ML estimates for known or invented materials (not first-principles results).

At the ML-r²SCAN with HSE06's shift level, non-crystalline Al₂O₃-Ga₂O₃-Ta₂O₅ (molar ratio 47:29:24) (remark: a learned potential made the glass; this method failed a lab check) shows a predicted Tauc gap of 5.0 eV.
According to ML-r²SCAN+rVV10, the (10-1) surface of K2Co3Te6 [C2/m] has a surface energy of 0.4 J/m².
According to ML-r²SCAN+U, a La1 O4 W1(111) slab [No. 65] (from the bulk band edges) has an ionization energy of 4.6 eV.
At the ML-r2SCAN level, a neutral Ca vacancy in CaAu2Sb2 [I4/mmm] (Ca-rich) shows a formation energy of 2.5 eV.
According to ML-PBE0, ordered Zr₀.₇₅Ti₀.₂₅O₂ [No. 121] has a static dielectric constant of 40.
According to ML-r²SCAN+rVV10, the cubic Na₂Se (111)/hexagonal MoS₂ (0001) interface (remark: this method failed a lab check) has a work of separation of 0.3 J/m².
At the ML-r²SCAN+U level, an As4 Cu1 H10 O16(001) slab [No. 2] (from the bulk band edges) shows an ionization energy of 7.6 eV.
At the ML-r2SCAN level, the a-Al₂O₃–Ta₃W interface (remark: a learned potential made the glass; this method failed a lab check) shows an effective work function of 3.9 eV.
According to ML-r²SCAN+rVV10, Ga3 Se6 Th2 Zn4 [No. 63] has a plasma frequency of 2.2 eV.
According to ML-r²SCAN with HSE06 band edges, a Cl_O center in O14 Pb5 Ti5 [No. 1] (in the growth that favours it most) (remark: further charges may be stable) has a formation energy with Fermi level in mid gap of 2.2 eV.
At the ML-r2SCAN level, AlPd on amorphous Al2O3 (remark: a learned potential made the glass; this method failed a lab check) shows an effective work function of 4.2 eV.
According to ML-r2SCAN, an Ir3 V2 W2(0001) slab [No. 166] has a work function of 4.7 eV.